Estimated by a model fitted to DFT

Within ML-estimated r2SCAN+rVV10, Fm-3m Th(111) on P-4m2 Ga2AsP(100) [zincblende (110)] (remark: this method failed a lab check: work of separation) is found to have a work per unit area to separate the interface into two free surfaces of 2.32 J/m^2.

Within ML-estimated r2SCAN+rVV10, fcc Cu(100)/CsCl-type ThTe(111) is found to have a work per unit area to separate the interface into two free surfaces of 2.38 J/m^2.

P4132 Mo3Al2C(110) on F-43m GaAs(110) was studied in ML-estimated r2SCAN+rVV10 (remark: this method failed a lab check: work of separation), where its work per unit area to separate the interface into two free surfaces equals 1.98 J/m^2.

Within ML-estimated r2SCAN+rVV10, trigonal SiTe2(0001)/cubic Cu3Au(110) is found to have a work per unit area to separate the interface into two free surfaces of 1.44 J/m^2.

Within ML-estimated r2SCAN+rVV10, hexagonal Nd(0001)/cubic CoSi2(111) is found to have a work per unit area to separate the interface into two free surfaces of 3.88 J/m^2.

Within ML-estimated r2SCAN+rVV10, Fm-3m La(110) on Pm-3n V3Si(110) is found to have a work per unit area to separate the interface into two free surfaces of 3.06 J/m^2.

hexagonal Zr(10-11)/orthorhombic TiSi(110) was studied in ML-estimated r2SCAN+rVV10, where its work per unit area to separate the interface into two free surfaces equals 3.52 J/m^2.

Within ML-estimated r2SCAN+rVV10, I4/m Ta4N5(100) on P4/nmm BaHCl(001) (remark: this method failed a lab check: work of separation) is found to have a work per unit area to separate the interface into two free surfaces of 0.69 J/m^2.

Within ML-estimated r2SCAN+rVV10, cementite-type Cr3C(011)/orthorhombic Ru2Si(001) is found to have a work per unit area to separate the interface into two free surfaces of 5.16 J/m^2.

Within ML-estimated r2SCAN+rVV10, MAX-phase Ti2AlN(0001)/trigonal La2O3(01-11) (remark: this method failed a lab check: work of separation) is found to have a work per unit area to separate the interface into two free surfaces of 1.7 J/m^2.

cubic HoTl(111)/orthorhombic CaAg(010) was studied in ML-estimated r2SCAN+rVV10, where its work per unit area to separate the interface into two free surfaces equals 1.51 J/m^2.

tetragonal Ta2Ni(110)/tetragonal Cr5B3(101) was studied in ML-estimated r2SCAN+rVV10, where its work per unit area to separate the interface into two free surfaces equals 5.81 J/m^2.

Within ML-estimated r2SCAN+rVV10, tetragonal Nb4N5(100)/cubic GeTe(100) (remark: this method failed a lab check: work of separation) is found to have a work per unit area to separate the interface into two free surfaces of 1.17 J/m^2.

Cd(0001) on a ZnF2(100) substrate was studied in ML-estimated r2SCAN+rVV10 (remark: this method has passed no lab check, and failed one on pairs that react), where its reversible work per unit area to separate the interface into two free surfaces equals 0.41 J/m^2.

Within ML-estimated r2SCAN+rVV10, cubic ScAl3(111)/monoclinic ZnWO4(110) (remark: this method failed a lab check: work of separation) is found to have a work per unit area to separate the interface into two free surfaces of 1.84 J/m^2.

Within ML-estimated r2SCAN+rVV10, Zr(0001) on a polar orthorhombic hafnia-type ZrO2(110) substrate (remark: this method failed a lab check: a work of adhesion's change between two substrates) is found to have a reversible work per unit area to separate the interface into two free surfaces of 2.47 J/m^2.

Within ML-estimated r2SCAN+rVV10, fcc Ag(110)/rhombohedral Bi2Te2S(0001) (remark: this method failed a lab check: work of separation) is found to have a work per unit area to separate the interface into two free surfaces of 0.79 J/m^2.

Within ML-estimated r2SCAN+rVV10, cubic ScS(100)/half-Heusler HoNiSb(110) (remark: this method failed a lab check: work of separation) is found to have a work per unit area to separate the interface into two free surfaces of 1.25 J/m^2.

Within ML-estimated r2SCAN+rVV10, B2 ErMg(110)/orthorhombic W2C(010) is found to have a work per unit area to separate the interface into two free surfaces of 3.97 J/m^2.

Ag(001) on an YF3(010) substrate was studied in ML-estimated r2SCAN+rVV10 (remark: this method failed a lab check: a work of adhesion's change between two substrates), where its reversible work per unit area to separate the interface into two free surfaces equals 0.4 J/m^2.

Within ML-estimated r2SCAN+rVV10, orthorhombic Ni2Ge(001)/cubic RuGe(100) (remark: this method failed a lab check: work of separation) is found to have a work per unit area to separate the interface into two free surfaces of 3.35 J/m^2.

Within ML-estimated r2SCAN+rVV10, cubic YIr2(110)/scheelite CaWO4(001) (remark: this method failed a lab check: work of separation) is found to have a work per unit area to separate the interface into two free surfaces of 1.26 J/m^2.

Within ML-estimated r2SCAN+rVV10, AlB2-type YbSi2(11-21)/cubic SrTl(100) is found to have a work per unit area to separate the interface into two free surfaces of 1.57 J/m^2.

cubic Fe3O4(100)/tetragonal RbN3(112) was studied in ML-estimated r2SCAN+rVV10 (remark: this method failed a lab check: work of separation), where its work per unit area to separate the interface into two free surfaces equals 1.05 J/m^2.

Within ML-estimated r2SCAN+rVV10, palmierite-type Ba3V2O8(0001)/tetragonal LaOCl(001) is found to have a work per unit area to separate the interface into two free surfaces of 0.26 J/m^2.

Fd-3m NdPt2(110) on Cmcm ZrSi2(010) was studied in ML-estimated r2SCAN+rVV10, where its work per unit area to separate the interface into two free surfaces equals 3.76 J/m^2.

Within ML-estimated r2SCAN+rVV10, Pm-3m K3OI(100) on P-4m2 Si3Ge(112) [diamond structure (110)] is found to have a work per unit area to separate the interface into two free surfaces of 1.76 J/m^2.

Within ML-estimated r2SCAN+rVV10, Pm-3m NbRh3(111) on Fm-3m LaH2(111) is found to have a work per unit area to separate the interface into two free surfaces of 2.77 J/m^2.

Within ML-estimated r2SCAN+rVV10, bcc W(110)/tetragonal Ni2B(110) is found to have a work per unit area to separate the interface into two free surfaces of 5.2 J/m^2.

Within ML-estimated r2SCAN+rVV10, Cmcm BaPd(010) on Fm-3m ZrB12(110) is found to have a work per unit area to separate the interface into two free surfaces of 2.1 J/m^2.

Within ML-estimated r2SCAN+rVV10, A15 Nb3Au(110)/orthorhombic ZrSi(010) is found to have a work per unit area to separate the interface into two free surfaces of 3.85 J/m^2.

fcc Co(110)/cubic RuAl(110) was studied in ML-estimated r2SCAN+rVV10, where its work per unit area to separate the interface into two free surfaces equals 4.26 J/m^2.